Properties predicted by machine learning for materials that may not exist (not calculations).

Formula; Symmetry; System; Functional; Remark; Result
ScRu4Sn3; I4/mmm; -; ML-r²SCAN; -; phonon-limited resistivity at 300 K 6 μΩ cm
intermetallic Mg13Co3; Pm-3m; -; ML-r²SCAN; -; bulk modulus 49 GPa
Zr3Si2 on AlGaAs2(001); -; -; ML-r²SCAN with HSE06 band edges; this method failed a lab check; electron barrier 0.8 eV
Rb4Zr2Ge3O12; Pna2_1; -; ML-r²SCAN; -; bulk modulus 66 GPa
AuMg2GaW4O16; P2/c; -; ML-HSE; -; formation energy -2.1 eV/atom
CdGa4P4S; R3m; F dopant on a S site (FS); an ML model of the study of a defect (r²SCAN+rVV10, against HSE06's band edges); further charges may be stable; defect's formation energy in mid-gap, under the growth that favours it 0.9 eV
CdLu on an amorphous Al2O3 substrate; -; -; ML-r²SCAN; "a learned potential made the glass; this method failed a lab check"; effective work function 3.4 eV
NaSb0.75Ta0.25O3/Pb0.5Sr0.5SnO3 heterojunction grown on LaGa0.5Y0.5O3(001); -; -; an ML model of a dielectric-dependent hybrid+SOC; this method failed a lab check; electron barrier from the first layer into the second 0.7 eV
Ti2NbV4Mo2O18; P4_2nm; -; ML-DD-RSH-CAM with spin-orbit coupling; -; predicted band gap 1.6 eV
MgI2; R-3m; at 300 K; ML-r²SCAN+rVV10; -; isotopically pure lattice thermal conductivity 2.7 W/(m K)
3C-SiC(110)–VP interface; -; -; ML-r²SCAN with HSE06 band edges; this method failed a lab check; electron barrier 0.5 eV
TiAl3(101)/Bi2MgO6(100) Schottky contact; -; -; ML-r²SCAN+rVV10 with HSE06 band edges; this method failed a lab check; electron barrier -1.0 eV
a-TeO2–GeO2 (78 mol% TeO2, 22 mol% GeO2); -; -; ML-r²SCAN with HSE06's shift; "a learned potential made the glass; this method failed a lab check"; predicted Tauc gap 3.7 eV
intermetallic PdZn2; Immm; -; ML-r²SCAN, quasi-harmonic to first order; -; mean linear thermal expansion at 300 K by r2SCAN 17 10⁻⁶/K
NdAlO3(0001) on top of hexagonal CdSe(10-10); -; -; ML-r²SCAN+rVV10 with HSE06 band edges; 4f levels left out; valence offset (film less substrate) -2.2 eV
FeBIr2Br12; Pc; -; ML-HSE; -; predicted band gap 1.5 eV
intermetallic MoRu3; P-6m2; -; ML-r²SCAN; -; mean linear thermal expansion at 300 K 7 ppm/K
CdO (cadmium oxide); P6_3mc; N dopant on an O site (NO); ML-HSE; further charges may be stable; transition level above valence band (+1/0) 0.5 eV
amorphous GeN0.19S1.71–GaN interface; -; -; ML-r²SCAN with hybrid band edges; "a learned potential made the glass; this method failed a lab check"; electron barrier 1.2 eV
GaAs2Pd3Ru2Pt; P2_1/m; (001) surface; ML-BEEF-vdW, on RPBE's structures; -; adsorption energy of N by BEEF-vdW 1.1 eV
Ta2Ru5P; Pbam; (100) surface; ML-r²SCAN; -; surface energy 2.6 J/m2
SrZr6Ge2O17; P321; (10-10) surface; ML-r²SCAN; -; ionization energy 7.0 eV
FrNb3O6(SO3)2; P-3m1; -; ML-HSE; -; predicted band gap 2.8 eV
P; R-3m; single tungsten impurity atom; ML-r²SCAN+rVV10; -; heat of solution from its element 1.6 eV